Properties predicted by machine learning for materials that may not exist (not simulated directly):

Within ML-r²SCAN, TaGa₂AsRh₄ (P6₃/m) is found to have a resistivity times mean free path of 25 ×10⁻¹⁶ Ω m².
Within ML-r²SCAN, PdHf₃Se₁₂ (P4/mmm) is found to have a resistivity times mean free path of 37 ×10⁻¹⁶ Ω m².
Within ML-r²SCAN, Sr3Zn4Ga2 (C2/m) is found to have a resistivity times mean free path of 19 ×10⁻¹⁶ Ω m².
Within ML-r2SCAN+rVV10, TaNb₂Te₅ (P2) is found to have a resistivity times mean free path of 52 ×10⁻¹⁶ Ω m².
Within ML-r²SCAN, Ni₈Si₂S (C2/m) is found to have a resistivity times mean free path of 14 ×10⁻¹⁶ Ω m².
BaPdGa₂Ge (I4mm) was studied in ML-r²SCAN, where its resistivity times mean free path equals 15 ×10⁻¹⁶ Ω m².
AsRuNi₆ (Amm2) was studied in ML-r²SCAN, where its resistivity times mean free path equals 12 ×10⁻¹⁶ Ω m².
Ca₅Au₃ (I4/mcm) was studied in ML-r²SCAN, where its resistivity times mean free path equals 26 ×10⁻¹⁶ Ω m².
ZrUAl₆ (Pm) was studied in ML-r²SCAN, where its resistivity times mean free path equals 27 ×10⁻¹⁶ Ω m².
Within ML-r2SCAN+rVV10, Y₆SnBi₂Na₃ (C2/m) is found to have a resistivity times mean free path of 42 ×10⁻¹⁶ Ω m².
Within ML-r²SCAN, ScZrLa₈B₂ (C2/m) is found to have a resistivity times mean free path of 30 ×10⁻¹⁶ Ω m².
Within ML-r²SCAN, MgNi₂IrBe (P2₁/m) is found to have a resistivity times mean free path of 14 ×10⁻¹⁶ Ω m².
Within ML-r²SCAN, RhPt₁₂Cu₃ (P4/mmm) is found to have a resistivity times mean free path of 9 ×10⁻¹⁶ Ω m².
Within ML-r²SCAN, Ti₆SnBi₂ (P6̄2m) is found to have a resistivity times mean free path of 57 ×10⁻¹⁶ Ω m².
Within ML-r²SCAN, V₂CrPd₈ (C2/m) is found to have a resistivity times mean free path of 20 ×10⁻¹⁶ Ω m².
Ca5CuSi8Rh3 (Cmmm) was studied in ML-r²SCAN, where its resistivity times mean free path equals 21 ×10⁻¹⁶ Ω m².
LaPdCa₃ (Pbcm) was studied in ML-r2SCAN+rVV10, where its resistivity times mean free path equals 40 ×10⁻¹⁶ Ω m².
Ti₃AlPt₃NO₂ (R3̄) was studied in ML-r²SCAN, where its resistivity times mean free path equals 27 ×10⁻¹⁶ Ω m².
Al2Zn3GaPd18 (P4/mmm) was studied in ML-r²SCAN, where its resistivity times mean free path equals 9 ×10⁻¹⁶ Ω m².
Within ML-r²SCAN, ZrGa6TcBi2Pd8 (P4/mmm) is found to have a resistivity times mean free path of 16 ×10⁻¹⁶ Ω m².
Within ML-r²SCAN, Ca3Ga2Si2 (Immm) is found to have a resistivity times mean free path of 36 ×10⁻¹⁶ Ω m².
Within ML-r²SCAN, Y₂ZrIr₉ (P4/mmm) is found to have a resistivity times mean free path of 8 ×10⁻¹⁶ Ω m².
Within ML-r²SCAN, SrSc2O2 (C2/m) is found to have a resistivity times mean free path of 43 ×10⁻¹⁶ Ω m².
La₃Zn₅Ga₉Rh₄O₁₅ (P4/mmm) was studied in ML-r²SCAN, where its resistivity times mean free path equals 49 ×10⁻¹⁶ Ω m².